Throughout this document, values are a machine-learned model's estimates of what the named functional would produce, not calculations or measurements. Some random noise has been added.

Method: estimated r2SCAN; property: work of separation after relaxation; structure: the Ba(110)/rock salt-type TiC(110) stack with Cl at a dose of 2.8e14 cm^-2 between the layers (remark: not checked against measurements); value: 2.4 J/m².
Method: estimated HSE06; property: pair binding strength (energy by which the neutral pair lies below its separate neutral constituents); structure: the Sc-on-Ge substitution adjacent to the Bi-on-Si substitution in SiGe (F-43m); value: 2.0 eV.
For a system consisting of the B-on-Si substitution at the boundary between Si(111) and a film of LaIr5 (remark: an idealized interface), the estimated r2SCAN energy of segregation (dopant at the optimal interface site minus dopant in the semiconductor) is -0.79 eV.
Estimated HSE06 interstitial trapping energy (energy before capture minus energy after, neutral charge states throughout) for the complex formed when an interstitial F atom joins the Te4V complex in Si: 0.9 eV.
Note that the estimated HSE06 binding energy (energy released when two neutral defects form a neutral pair) for a pair of adjacent defects in Si comprising one Mn atom in an interstitial position and Te on a host lattice site is 0.4 eV.
Density functional theory with estimated HSE06 puts the neutral complex binding energy for the first-neighbour pair formed by substitutional Cl on the O site and Y at a site normally held by Ce in CeO2 at 1.0 eV.
In estimated r2SCAN+rVV10, the work of adhesion (energy per area to part the interface into relaxed surfaces, leaving the impurity where the energy is lower) associated with Ag(111) in contact with Si-ended V3Si(111) (A15 structure) across an interface containing 13.2 atoms of S per square nanometre (remark: this method has passed no lab check, and failed one on pairs that react) is 0.8 J/m2.
The estimated r2SCAN segregation energy (final minus initial energy as the dopant leaves the semiconductor interior for the best interface site) for Hf at an interstitial site at the Ge(111) face beneath a layer of Au (remark: an idealized interface) is -2.32 eV.
The estimated HSE06 prediction for the neutral binding energy (referenced to the two isolated neutral defects, positive if pairing is favoured) of a defect pair in silicon with one Na atom in an interstitial position next to interstitial Ta is 0.5 eV.
In estimated r2SCAN, the best-site segregation energy associated with one Mg atom in place of a host Si atom at the Si(001) face beneath a layer of Cr3Ga (remark: an idealized interface) is -2.71 eV.
